| compound | space group | functional | estimated band gap E_g [eV] |
|---|---|---|---|
| SO2F2 | Fdd2, no. 43 | ML-DFT-HSE06 | 8.37 |
| Cs2GeUS4 | P2/m | ML-DFT-HSE06 | 2.04 |